Predictions of a model fitted to DFT for known or invented materials

ML-PBE0 run on Zr3SiO8 (I-42m) finished: total (electronic + ionic) dielectric constant = 21.2
ML-DFT (r2SCAN) run on ordered Lu2Sn0.5Ge1.5O7 (P321) finished: total (electronic + ionic) dielectric constant = 16.5
ML-r2SCANh run on SrGa4O7 (C2/c) finished: total (electronic + ionic) dielectric constant = 8.9
ML-hybrid DFT (HSE06) run on ordered ScGa0.5Al0.5O3 (P2_1/c) finished: total (electronic + ionic) dielectric constant = 20.3